Estimates, from a fitted model

For each compound: ML-estimated band gap [electronvolts]; ML-estimated shear modulus [GPa]
Co0.3Fe0.7As2 0.19 110
Cd2.85Zn0.15P2 [P42/nmc] 0.74 24
K<sub>0.15</sub>Na<sub>0.85</sub>S<sub>2</sub>Yb 2.66 28
iron(III) iodide (FeI<sub>3</sub>) 2.65 7.8
AlCa4As3.1Br2.9 2.04 21
Na<sub>1.9</sub>Li<sub>0.1</sub>Ga<sub>2</sub>SnS<sub>6</sub> 2.77 12
YYb2S2HO9 3.23 43
YbGaBr4 2.69 8.0
Li<sub>0.18</sub>Na<sub>0.82</sub>AsSe<sub>2</sub> 1.71 11
Eu<sub>3</sub>CsF<sub>10</sub> 4.43 25
Cu<sub>2</sub>GeSe<sub>0.52</sub>S<sub>2.48</sub> 1.54 30
ZnGa<sub>1.9</sub>Al<sub>0.1</sub>Se<sub>4</sub> 2.51 27
SnZnNa<sub>2</sub>Se<sub>4</sub> [Pc] 1.97 10
Sr<sub>0.1</sub>Ba<sub>0.9</sub>F<sub>2</sub> 10.28 26
CsTbSe4 1.69 17
HfCuKO<sub>3</sub> 3.07 36
SrAg<sub>2</sub>GeO<sub>4</sub> 2.13 23
Fe0.97Mn0.03Rh2S4 0.62 41
Be<sub>0.48</sub>Zn<sub>0.52</sub>Se 3.74 39
ISe 1.73 6.1
Cs<sub>2</sub>SnP<sub>2</sub>S<sub>6</sub> 2.78 8
CoRb<sub>4</sub>Sb<sub>2</sub>Cl<sub>12</sub> 2.25 8
SnICl [Pnma] 3.06 10
Y<sub>3</sub>Cd<sub>5</sub>O<sub>9</sub>F 3.39 49